Estimates, from a fitted model

Columns: ML-estimated band gap [eV]; ML-estimated thermal conductivity κ [W/(m K)]; ML-estimated zero-frequency dielectric constant
MoS$_{1.7}$Te$_{0.3}$: 1.6, 25.0, 14
Sr3NiN2O: 1.1, 2.41, 17
Cs$_2$AgBi$_{0.7}$Sb$_{0.3}$Br$_6$: 2.1, 0.338, 13
AgAl$_{0.9}$In$_{0.1}$S$_2$: 3.1, 0.71, 7.6
Sr$_{2.88}$K$_{0.12}$As$_3$ClO$_{10}$ (Pca2$_1$): 5.0, 1.83, 9
Cs$_2$Hg$_3$Te$_4$: 1.8, 0.321, 13
Co$_{0.9}$Mg$_{0.1}$O: 3.0, 6.1, 15
FeSb$_{1.6}$P$_{0.4}$: 0.06, 4.76, 36
Cu$_2$GeSe$_{2.48}$O$_{0.52}$: 1.1, 0.95, 14
Al$_2$Fe$_2$O$_5$: 3.1, 5.2, 11
Mn$_2$Bi$_{0.98}$La$_{0.02}$SbO$_6$: 2.1, 2.17, 25
RbPS$_2$O$_7$: 6.2, 1.89, 6.4
KHoSe$_2$: 3.2, 2.80, 11
Sr$_2$Ca$_5$In$_{10}$O$_{22}$: 3.9, 2.78, 15
RbGd(PS3)2 (P21/c): 3.2, 0.97, 10
Er$_2$Se$_2$O$_7$ (C2/m): 4.8, 2.87, 10